Wherever a method is named below, the value is a machine-learned estimate of what it would give, not a calculation or measurement. Some random noise has been added.

At the ML-r2SCAN level, the energy of segregation (dopant at the optimal interface site minus dopant in the semiconductor) for the Au interstitial at the boundary between Ge(110) and a film of ZrZn (relaxed from COD 1540230) (remark: an idealized interface) is -2.8 eV.
We report the ML-HSE06 total cluster binding energy for a single N2BV defect in Ge (Fd-3m) (remark: all defects neutral) as 3.5 eV.
Going by ML-HSE06, the trap binding energy (last interstitial only, all species neutral, positive if trapped) for a cluster of one Te substituted next to a vacancy in silicon after capturing Ti at an interstitial site should be 3.05 eV.
The ML-HSE06 binding energy (separated minus paired, all defects neutral) for the Ag_i defect and the Cl interstitial side by side in ZnS (F-43m) is about 3.5 eV.
Applied to P occupying one Ge site at the TiSi2/Ge(110) interface (remark: an idealized interface), ML-r2SCAN gives the interfacial segregation energy (energy at the preferred interface site, taking the semiconductor interior as zero) as about -1.45 eV.
Using ML-HSE06, we find that the interstitial-to-cluster binding energy for the complex formed when an extra vanadium atom between lattice sites joins a vacancy whose nearest neighbours include two P in Ge (remark: all defects neutral) is 3.85 eV.
The ML-r2SCAN functional places the relaxed interfacial work of separation for the Ir(111)/B-ended aluminium diboride-type TiB2(0001) stack with B impurities at 9.0e14 cm⁻² between the layers (remark: not checked against measurements) at about 2.98 J/m2.
The ML-r2SCAN functional places the interfacial segregation energy (energy at the preferred interface site, taking the semiconductor interior as zero) for one Mn atom in an interstitial position at the buried interface of NiSi2-covered Ge(110) (remark: an idealized interface) at about -3.54 eV.
As for the Sc(0001)/B-ended aluminium diboride-type ZrB2(0001) interface after the addition of N at a dose of 3.3e14 cm^-2 (remark: not checked against measurements), the work of separation with ML-r2SCAN comes out at 6.0 J/m2.
The short answer is that the ML-HSE06 neutral complex binding energy for Zr occupying one W site as a nearest neighbour of Nb occupying one W site in monolayer WSe2 is 0.6 eV.
For one Ni atom in an interstitial position in the first coordination shell of Li at an interstitial site in germanium, the pair binding energy (energy of the isolated neutral defects minus that of the neutral pair) expected from ML-HSE06 is 0.8 eV.
The ML-HSE06 functional places the incremental interstitial binding energy for the Ge2V complex in Si (Fd-3m) after capturing the Ag interstitial (remark: all defects neutral) at 4.3 eV.
We report the ML-r2SCAN interface segregation energy for the Mn_i defect at the junction of amorphous Al0.9Mg0.1O1.45 and SiGe(001) (remark: an idealized interface; a learned potential made the glass) as about -0.3 eV.
Method: ML-r2SCAN; property: interfacial dopant segregation energy; structure: the Sb/Ge(110) heterointerface hosting the Zn_Ge substitutional defect (remark: an idealized interface); value: about -0.4 eV.
